Machine-learning estimates, not calculations

estimated HSE06 gives La occupying one Al site in the first coordination shell of Ca on the Al sublattice in θ-Al2O3 (C2/m) (remark: shallow levels aren't counted) a +2/+1 level relative to the VBM of 0.18 eV.

ML-HSE06 predicts that Br on O's site next to interstitial Na in monoclinic HfO2 (remark: shallow levels aren't counted) has a ε(+4/+2) referenced to the valence band edge of 0.61 eV.